Crystal, Functional, Remark, Effective work function [eV]
Ir3Au on top of amorphous Al2O3, ML-r2SCAN, a learned potential made the glass; this method failed a lab check, 4.95